1. glassy Se66Ga34: ML-r²SCAN+rVV10 (remark: a learned potential made the glass) E-modulus 29 GPa